Surrogate-model predictions

Task: estimate the ML-estimated HSE06 result for an extra Na atom between lattice sites next to the Ti-on-Cu substitution in Cu2O [Pn-3m].
Answer: binding energy (positive if they attract) (between neutral defects) 0.76 eV

Q: What does ML-predicted HSE06 give for Lu on Al's site next to Ti on Al's site in α-Al2O3 (remark: shallow levels aren't counted)?
A: The thermodynamic +2/+1 level above the valence band is 0.08 eV.

Q: What does surrogate HSE06 give for O at an interstitial site immediately neighbouring K on the Ga sublattice in wurtzite GaN?
A: The binding energy associated with K_Ga(-1) + O_i(0) → K_Ga–O_i(-1) is 1.2 eV.

Task: estimate the ML-estimated r2SCAN result for Fe_Ga bound to a nearest-neighbour Ga vacancy, q = -1 in GaAs [F-43m] (zinc-blende).
Answer: activation energy for migration 2.11 eV

Task: estimate the estimated HSE06 result for the first-neighbour pair formed by P on the La sublattice and one Al atom in place of a host La atom in A-type La2O3.
Answer: binding energy (positive if they attract) (Al_La(-1) + P_La(-3) → Al_La–P_La(-4)) 0.29 eV

Task: estimate the ML-estimated HSE06 result for Zr(i), q = +1 in diamond.
Answer: diffusion barrier 2.43 eV

Task: estimate the ML-predicted HSE06 result for Cl at an interstitial site paired with the H_i defect at nearest-neighbour distance in bixbyite In2O3.
Answer: binding energy evaluated at the conduction band's bottom -0.1 eV

Task: estimate the ML-estimated HSE06 result for B on Hf's site next to interstitial Li in baddeleyite-type HfO2 (remark: shallow levels aren't counted).
Answer: distance of the +1/0 level below the conduction band 4.91 eV

Q: What does surrogate HSE06 give for the Ga_Sn-Mg_Sn complex in rutile SnO2 [P42/mnm]?
A: The neutral binding energy is 1.05 eV.

Task: estimate the estimated HSE06 result for the As_Si-N_Si complex in 4H-SiC.
Answer: binding energy of the pair in charge state 0 0.89 eV

Q: What does ML-predicted HSE06 give for a complex of tellurium replacing a sulfur atom and a vacant sulfur site in zinc-blende ZnS [F-43m]?
A: The energy lowering upon pairing, Te_S(0) + v_S(0) → Te_S–v_S(0) is 0.48 eV.

Task: estimate the ML-HSE06 result for the 1NN complex of one Zr atom in place of a host Si atom with F on the O sublattice in hafnon (HfSiO4) (remark: shallow levels aren't counted).
Answer: transition level above valence band (+1/-1) 5.34 eV

Q: What does estimated HSE06 give for phosphorus replacing a sulfur atom paired with an iron interstitial in 2H-MoS2 [P63/mmc]?
A: The neutral-state association energy is 1.95 eV.

Q: What does estimated HSE06 give for the S-on-F substitution directly beside the Ca monovacancy in CaF2 [Fm-3m] (remark: shallow levels aren't counted)?
A: The transition level for +4/+3 relative to the VBM is 0.74 eV.

Q: What does ML-estimated r2SCAN give for the Au_C-V_C pair in TiC (rock-salt)?
A: The activation energy for migration is 4.89 eV.

Q: What does ML-HSE06 give for the nearest-neighbour pair of one Ba atom in place of a host Ga atom and Fe on the Ga sublattice in β-Ga2O3 [C2/m]?
A: The energy gain upon Ba_Ga(+1) + Fe_Ga(0) → Ba_Ga–Fe_Ga(+1) is 0.43 eV.

Q: What does ML-HSE06 give for a complex of a Mo_Si substitution and Ti substituting for Si in zircon, ZrSiO4 (remark: shallow levels aren't counted)?
A: The E_C − ε(+2/+1) is 3.44 eV.

Q: What does surrogate HSE06 give for one Mn atom in place of a host Al atom immediately neighbouring a single Hf atom replacing Al in wurtzite AlN [P63mc]?
A: The pair binding energy (Hf_Al(+1) + Mn_Al(+2) → Hf_Al–Mn_Al(+3)) is -1.06 eV.

Q: What does ML-predicted HSE06 give for interstitially diffusing Ru carrying total charge +1 in SiGe [F-43m] (ordered zinc-blende)?
A: The diffusion barrier is 0.97 eV.

Task: estimate the ML-predicted HSE06 result for As on Be's site next to Sc on Be's site in wurtzite BeO.
Answer: Fermi-level-dependent binding energy at mid-gap -0.54 eV

Q: What does ML-estimated HSE06 give for interstitial Hf atoms [+2] in ZrO2 (tetragonal)?
A: The long-range migration barrier is 2.3 eV.

Task: estimate the ML-r2SCAN result for He migration by the interstitial mechanism in CdTe [F-43m] (zinc-blende, charge +2).
Answer: kinetic barrier to long-range diffusion 0.64 eV

Task: estimate the estimated HSE06 result for the Al_Ga substitutional defect next to the Li-on-Ga substitution in In0.5Ga0.5As, with In and Ga in alternate (001) planes (the real alloy is mostly random).
Answer: binding energy for Al_Ga(0) + Li_Ga(0) → Al_Ga–Li_Ga(0) 0.01 eV

Task: estimate the ML-estimated r2SCAN result for Ca(Ta) diffusing via V(Ta) in TaN (WC-type).
Answer: hopping barrier for long-range diffusion 3.7 eV

Q: What does surrogate HSE06 give for a single Sn atom replacing Si paired with the Ga-on-Si substitution at nearest-neighbour distance in α-quartz SiO2 [P3221] (remark: shallow levels aren't counted)?
A: The -1/-2 charge-state transition energy above the VBM is 7.29 eV.

Q: What does ML-predicted HSE06 give for a Mg_O substitution beside C in place of one O atom in rock-salt MgO?
A: The binding energy (positive if they attract) (C_O(-1) + Mg_O(+1) → C_O–Mg_O(0)) is 3.73 eV.

Q: What does ML-estimated HSE06 give for a vacant Ge site beside a Be_Ge substitution in diamond-cubic Ge?
A: The binding energy (positive if they attract) (Be_Ge(-2) + v_Ge(0) + h⁺ → Be_Ge–v_Ge(-1)) is 0.78 eV.

Task: estimate the surrogate HSE06 result for a complex of substitutional Ag on the W site and the H_i defect at nearest-neighbour separation in 2H-WSe2.
Answer: binding energy (attraction positive) for Ag_W(-2) + H_i(0) → Ag_W–H_i(-2) 1.3 eV

Task: estimate the ML-estimated r2SCAN result for Te_Co–V_Co pair in CoSi2 (fluorite-type).
Answer: migration barrier 3.09 eV

Q: What does ML-predicted r2SCAN give for Ru interstitial in charge state +2 in zinc-blende InP?
A: The hopping barrier for long-range diffusion is 1.37 eV.

Task: estimate the estimated HSE06 result for an Ag_Si substitution paired with a V_Si vacancy in silicon (remark: shallow levels aren't counted).
Answer: E_C − ε(0/-1) 0.73 eV

Task: estimate the surrogate HSE06 result for Zn at an interstitial site immediately neighbouring Re occupying one Zn site in wurtzite ZnO [P63mc] (remark: shallow levels aren't counted).
Answer: energy of the +4/+3 transition above the valence band top 1.14 eV